Machine-learning estimates, not calculations

Within estimated r2SCAN+rVV10, V3Sn(100) (Pm-3n) on Ti6O(10-10) (P-31c) is found to have a work per unit area to separate the interface into two free surfaces of 4.27 J/m².
LaRh2(110) (Fd-3m) on CdSnAs2(110) (I-42d) was studied in estimated r2SCAN+rVV10 (remark: this method failed a lab check: work of separation), where its work per unit area to separate the interface into two free surfaces equals 2.23 J/m².
Within estimated r2SCAN+rVV10, MgCu2(100) (Fd-3m) on Au(111) (Fm-3m) is found to have a work per unit area to separate the interface into two free surfaces of 2.77 J/m².
Within estimated r2SCAN+rVV10, the Au(111)/ThO2(110) (fluorite structure) interface (remark: this method failed a lab check: a work of adhesion's change between two substrates) is found to have a reversible work per unit area to separate the interface into two free surfaces of 0.92 J/m².
Within estimated r2SCAN+rVV10, TiC(100) (Fm-3m) on Se(10-10) (P3121) (remark: this method failed a lab check: work of separation) is found to have a work per unit area to separate the interface into two free surfaces of 0.87 J/m².
Cu(100) (Fm-3m) on ZrSi2(001) (Cmcm) was studied in estimated r2SCAN+rVV10, where its work per unit area to separate the interface into two free surfaces equals 2.9 J/m².
Within estimated r2SCAN+rVV10, Pm-3m HoTl(110) on P4/mbm Mo3B2(110) is found to have a work per unit area to separate the interface into two free surfaces of 3.52 J/m².
SrZrO3(100) (Pm-3m) on MoTe2(0001) (P63/mmc) was studied in estimated r2SCAN+rVV10, where its work per unit area to separate the interface into two free surfaces equals 0.48 J/m².
Within estimated r2SCAN+rVV10, Bi2SiO5(110) (Cmc21) on LiBr(100) (Fm-3m) is found to have a work per unit area to separate the interface into two free surfaces of 0.3 J/m².
Within estimated r2SCAN+rVV10, CaCO3(0001) (R-3c) on SeO2(100) (P42/mbc) is found to have a work per unit area to separate the interface into two free surfaces of 0.82 J/m².
Na(100) (Im-3m) on MgTa2O6(100) (P42/mnm) was studied in estimated r2SCAN+rVV10 (remark: this method failed a lab check: work of separation), where its work per unit area to separate the interface into two free surfaces equals 0.8 J/m².
Within estimated r2SCAN+rVV10, TaB2(0001) (P6/mmm) on HfMo2(100) (Fd-3m) is found to have a work per unit area to separate the interface into two free surfaces of 5.44 J/m².